Source of all values: a machine-learned model estimating the named method's output, not calculations or measurements. Some random noise has been added.

Method: ML-predicted r2SCAN; property: segregation energy (dopant energy at the best interface site minus that inside the semiconductor); structure: an interstitial Fe atom at the plane of contact between ZrGe2 and Si(001) (remark: an idealized interface); value: -2.1 eV.
The ML-predicted r2SCAN prediction for the work of separation after relaxation of Al(111) on CrB-type TaB(111) with 1.4e15 atoms/cm² of B between them (remark: not checked against measurements) is 2.51 J/m².
The entry for interstitial vanadium adjacent to substitutional Ag on the Si site in Si records the ML-predicted HSE06 neutral binding energy (referenced to the two isolated neutral defects, positive if pairing is favoured) as 2.2 eV.
In the ML-predicted HSE06 description of a complex of substitutional Y on the Si site and interstitial Fe at nearest-neighbour separation in SiGe, ordered as zinc blende (the real alloy is random), the neutral-pair binding energy (positive when the pair is more stable than its separate neutral parts) is 1.77 eV.
The short answer is that the ML-predicted r2SCAN+rVV10 separation energy per unit area (after relaxation, impurity kept on the side that minimizes the energy) for In(101) on HfN(001) (rock salt structure) with a sheet density of 1.3e15 Cl atoms per cm² where the two meet (remark: this method has passed no lab check, and failed one on pairs that react) is about 1.6 J/m².
